Approximate values from a learned model for materials that may not exist.

We ran ML-r2SCAN+rVV10 on amorphous Hf0.6Zr0.14Si0.13Ta0.13Ox (remark: a learned potential made the glass) and found that its formation energy E_f is -3.51 eV per atom.
When Zn2MnTeS2 [P3] is calculated with ML-r2SCAN+rVV10, the K0 is 62 GPa.
We ran ML-r2SCAN meta-GGA on Hf9Mn2GeRh6 [P-6m2] and found that its E_form is -0.66 eV per atom.
When Ba3Bi2(PO4)4 [C2/c] is calculated with ML-r2SCAN meta-GGA, the total (electronic + ionic) dielectric constant is 15.3.
We ran ML-r2SCAN meta-GGA on Nb replacing Hf (NbHf) in HfO2 (hafnium oxide) [P2_1/c] (remark: further charges may be stable) and found that its trap level Et − Ev (0/1+) is 3.59 eV.
When P6/mmm ThNi2(10-11) on Pmc21 AlInN2(010) [wurtzite (10-10)] is calculated with ML-r2SCAN+rVV10 with HSE06 band edges (remark: this method failed a lab check), the n-type barrier height is 0.50 eV.
When a dilute Zr solute in Nb [Im-3m] is calculated with ML-r2SCAN meta-GGA, the solution energy relative to the elemental solute is 0.41 eV.
We ran ML-HSE06+SOC on Zn0.5625Cd0.4375Se/MgS0.5625Te0.4375 on InP(001) (remark: this method failed a lab check) and found that its hole barrier from Zn0.5625Cd0.4375Se into MgS0.5625Te0.4375 is -0.10 eV.
We ran ML-r2SCAN meta-GGA on a neutral O vacancy in Ag3Ti4O12 [R3] (O-rich) and found that its E_form is 0.20 eV.
When amorphous Ge0.34Te0.31Sb0.2Se0.09As0.06 is calculated with ML-r2SCAN+D3 (remark: a learned potential made the glass), the energy of formation is 0.04 eV per atom.
We ran ML-r2SCAN+rVV10 on GeP [R-3m] and found that its electron effective mass is 0.31 mₑ.
We ran ML-r2SCAN meta-GGA on a single Hf ↔ Zr site swap in HfZr3O8 (hafnium zirconium oxide) [P-42m] (charge: 0) and found that its energy cost of swapping two nearby atoms is -0.08 eV.
We ran ML-r2SCAN meta-GGA on an isolated Ru solute atom in β-W and found that its solution energy relative to the elemental solute is 0.11 eV.
We ran ML-r2SCAN meta-GGA on In2Ni14IrPd16W [I4/mmm] and found that its K0 is 193 GPa.
When amorphous Ti0.42W0.31Ge0.2Nb0.07Ox is calculated with ML-r2SCAN with HSE06's shift (remark: a learned potential made the glass; this method failed a lab check), the estimated Eg (Tauc) is 4.12 eV.
When the (201) surface plane of Na4(C2)(CIr2) [P4/mmm] is calculated with ML-r2SCAN meta-GGA, the surface energy σ is 0.48 J/m2.
We ran ML-r2SCAN meta-GGA on LiAlTe2 [I-42d] and found that its isotopically pure average lattice thermal conductivity at 300 K (r2SCAN, BTE) is 7.2 W/m·K.
We ran ML-r2SCAN+rVV10 on CrC3N3H6S6 [R-3] and found that its electron effective mass is 3.1 mₑ.
When intermetallic NbZr7(010) surface [Immm] is calculated with ML-r2SCAN meta-GGA, the surface energy σ is 1.74 J/m2.
We ran ML-r2SCAN meta-GGA on the Nb3Au2/Ge (111) contact and found that its interfacial energy σ is 0.45 J/m2.
We ran ML-r2SCAN+rVV10 with HSE06 band edges on the Cu3Au (111)–Li2SiO3 (100) interface and found that its n-type barrier height is 3.72 eV.
We ran ML-HSE06+SOC on the Si1−xGex (x = 0.96875)/Ge heterojunction on a (001) Sn substrate (remark: this method failed a lab check) and found that its electron barrier from Si0.03125Ge0.96875 into Ge is 0.01 eV.
When C24H40O2 [P-1] is calculated with ML-r2SCAN+rVV10, the electron effective mass is 6.1 mₑ.
We ran ML-r2SCAN meta-GGA on the (10-13) surface plane of SrAuAs (strontium gold arsenide) [P6_3/mmc] and found that its surface energy σ is 0.78 J/m2.